the In0.125Ga0.875As0.25Sb0.75/AlAsSb (Sb fraction 0.875) heterojunction, pseudomorphic on GaSb(001) was studied in ML-HSE06+SOC (remark: this method failed a lab check), where its band offset CBM(AlAs0.125Sb0.875) − CBM(In0.125Ga0.875As0.25Sb0.75) equals 0.7 eV.
Within ML-HSE06+SOC, Al0.3125Ga0.6875N/Mg0.375Zn0.625O on In0.25Al0.125Ga0.625N(0001) (remark: this method failed a lab check) is found to have a band offset CBM(Mg0.375Zn0.625O) − CBM(Al0.3125Ga0.6875N) of -0.1 eV.
In0.0625Ga0.9375Sb/InAs on InP(001) was studied in ML-HSE06+SOC (remark: this method failed a lab check), where its band offset CBM(InAs) − CBM(In0.0625Ga0.9375Sb) equals -1.0 eV.
the GaAs/CdMgS (Cd fraction 0.5625) heterojunction, pseudomorphic on GaAs(110) was studied in ML-HSE06+SOC (remark: this method failed a lab check), where its band offset CBM(Cd0.5625Mg0.4375S) − CBM(GaAs) equals -0.2 eV.
Within ML-HSE06+SOC, the MgSSe (Se fraction 0.6875)/In0.6875Al0.25Ga0.0625As heterojunction, pseudomorphic on In0.875Al0.125P(110) (remark: this method failed a lab check) is found to have a band offset CBM(In0.6875Al0.25Ga0.0625As) − CBM(MgS0.3125Se0.6875) of -0.7 eV.
Within ML-HSE06+SOC, the GaAsSb (Sb fraction 0.8125)/AlGaSb (Al fraction 0.1875) heterojunction, pseudomorphic on In0.375Al0.625As(001) (remark: this method failed a lab check) is found to have a band offset CBM(Al0.1875Ga0.8125Sb) − CBM(GaAs0.1875Sb0.8125) of 0.1 eV.
Within ML-HSE06+SOC, the GaAsSb (Sb fraction 0.5625)/HgMgS (Hg fraction 0.375) heterojunction, pseudomorphic on InP(110) (remark: this method failed a lab check) is found to have a band offset CBM(Hg0.375Mg0.625S) − CBM(GaAs0.4375Sb0.5625) of -0.4 eV.
Within ML-HSE06+SOC, the SiGe (Ge fraction 0.28125)/Al0.9375Ga0.0625As0.625P0.375 heterojunction, pseudomorphic on Ge(001) (remark: this method failed a lab check) is found to have a band offset CBM(Al0.9375Ga0.0625As0.625P0.375) − CBM(Si0.71875Ge0.28125) of 0.3 eV.